Surrogate-model predictions

cubic TaN (100)/B6P (01-12) interface
functional: ML-estimated r2SCAN+rVV10
remark: this method failed a lab check: work of separation
work of interfacial separation: 2.9 J/m²

Si (110)/SnO (001) interface
functional: ML-estimated r2SCAN+rVV10
work of interfacial separation: 0.9 J/m²

ScPd3 (100)/Si (100) interface
functional: ML-estimated r2SCAN+rVV10
remark: this method failed a lab check: work of separation
work of interfacial separation: 4.6 J/m²

Pm-3m NdZn(110) on Im-3m Ta(100)
functional: ML-estimated r2SCAN+rVV10
work of interfacial separation: 2.9 J/m²